Rough figures, taken from calculations and perturbed at random.

Note that the approximate r2SCAN+rVV10 with HSE06 band edges band offset VBM(GeS) − VBM(MoSi₂N₄) for a MoSi₂N₄/GeS heterobilayer (remark: this method failed a lab check: barrier for holes) is 1.1 eV.
Going by approximate HSE06 + spin-orbit coupling, the band offset CBM(Si₀.₄₀₆₂₅Ge₀.₅₉₃₇₅) − CBM(Si₀.₈₇₅Sn₀.₁₂₅) for the Si₀.₈₇₅Sn₀.₁₂₅/Si₀.₄₀₆₂₅Ge₀.₅₉₃₇₅ interface, coherently strained to (001)-oriented Si should be about 0.17 eV.
For the work of separation without relaxation for ML TiS₃ supported on Ru(0001) (remark: the sheet didn't stay whole), the approximate r2SCAN+rVV10 value is about 3.55 J/m².
Property: association energy (EF at the VBM, positive = bound); system: N on O's site next to interstitial F in InGaZnO4 (P2/m, an ordered alloy) (remark: N_O–F_i(+2) can rearrange into a lower defect; N_O–F_i can rearrange into a lower defect; N_O(+5) may not be converged; F_i can rearrange into a lower defect); approximate HSE06 value: about -1.39 eV.
Applied to the Ru grain boundary on (11-21) with interstitial hole 1 occupied by O, approximate r2SCAN (VASP, on a learned potential's structure, cutoff ev: 450, mesh ang: 32, semicore: True) gives the segregation energy per defect as about -1.19 eV.
